Q: What does ML-r2SCAN+rVV10 with HSE06 band edges give for monolayer PtSe2 on Cr(110) (remark: this method failed a lab check)?
A: The φBn is 1.24 eV.

Task: estimate the ML-r2SCAN+rVV10 with HSE06 band edges result for the TiN (100)/1L-WSSe (S side down) contact (remark: this method failed a lab check).
Answer: φBn 0.13 eV

Q: What does ML-r2SCAN+rVV10 with HSE06 band edges give for monolayer Bi2Se3 on NbS2 (remark: this method failed a lab check)?
A: The φBn is 0.52 eV.

Q: What does ML-r2SCAN+rVV10 with HSE06 band edges give for the Sb (0001)/1L-PtSe2 contact (remark: this method failed a lab check)?
A: The φBn is 0.41 eV.

Q: What does ML-r2SCAN+rVV10 with HSE06 band edges give for the Os (0001)/1L-PtSe2 contact (remark: this method failed a lab check)?
A: The φBn is 1.14 eV.

Q: What does ML-r2SCAN+rVV10 with HSE06 band edges give for the Sb (01-12)/1L-SnSe2 contact (remark: this method failed a lab check)?
A: The φBn is 0.13 eV.

Task: estimate the ML-r2SCAN+rVV10 with HSE06 band edges result for monolayer MoTe2 on Pt(110) (remark: this method failed a lab check).
Answer: φBn 0.81 eV

Q: What does ML-r2SCAN+rVV10 with HSE06 band edges give for the RhTe2/1L-SnS2 contact (remark: this method failed a lab check)?
A: The φBn is 0.29 eV.